Machine-learning estimates, not calculations

| crystal | space group | case | theory | remark | result |
|---|---|---|---|---|---|
| zinc-blende gallium monophosphide | - | pair made of a substitutional Li impurity at the Ga site and an interstitial Mn atom (Li_Ga–Mnᵢ) | estimated HSE06 | - | binding energy (positive if they attract) (Li_Ga(-2) + Mn_i(+2) → Li_Ga–Mn_i(0)) 2.25 eV |
| 2H-molybdenum(IV) sulfide | P6₃/mmc | pair made of a substitutional Si impurity at the Mo site and a vacancy on the Mo sublattice (SiMo–VMo) | ML-estimated HSE06 | shallow levels aren't counted | transition level above valence band (-1/-2) 0.59 eV |
| alpha-Al2O3 | R-3c | F on O's site next to Sn on Al's site | ML-estimated HSE06 | - | binding energy (positive if they attract) (between neutral defects) 3.73 eV |
| wurtzite aluminium nitride | - | Se interstitial migration, 1+ charge state | surrogate r²SCAN | - | migration barrier 1.53 eV |
| diamond-cubic carbon | - | vacancy-mediated Ni diffusion on the C sublattice, 2+ charge state | surrogate r²SCAN | - | migration barrier 7.41 eV |
| BeO | P63mc | La migration by the interstitial mechanism, wurtzite, charge +3 | ML-estimated HSE06 | - | migration barrier 2.77 eV |
| baddeleyite-type hafnium dioxide | - | pair made of a substitutional Cu impurity at the Hf site and a substitutional Si impurity at the O site (CuHf–SiO) | ML-predicted HSE06 | - | binding energy (positive if they attract) (Cu_Hf(-2) + Si_O(0) → Cu_Hf–Si_O(-2)) 2.7 eV |
| 3C-carborundum | - | pair made of a substitutional Zn impurity at the Si site and an interstitial H atom (Zn_Si–Hᵢ) | estimated HSE06 | - | binding energy (positive if they attract) (between neutral defects) 3.46 eV |
| 2H-tungsten(IV) selenide | P6₃/mmc | pair made of a vacancy on the Se sublattice and an interstitial Be atom (V_Se–Beᵢ) | ML-HSE06 | - | binding energy (positive if they attract) (between neutral defects) 2.21 eV |
| zinc-blende gallium monoarsenide | F4̄3m | pair made of a substitutional Se impurity at the As site and a vacancy on the As sublattice (SeAs–VAs) | estimated HSE06 | - | binding energy (positive if they attract) (Se_As(+1) + v_As(+1) → Se_As–v_As(+2)) -0.04 eV |
| zinc-blende ZnSe | F-43m | C on Se's site next to Sc on Zn's site | ML-estimated HSE06 | - | binding energy (positive if they attract) (C_Se(-1) + Sc_Zn(+1) → C_Se–Sc_Zn(0)) 0.8 eV |
| wurtzite ZnO | P63mc | Y on Zn's site next to interstitial C | ML-HSE06 | shallow levels aren't counted | transition level above valence band (+2/+1) 1.15 eV |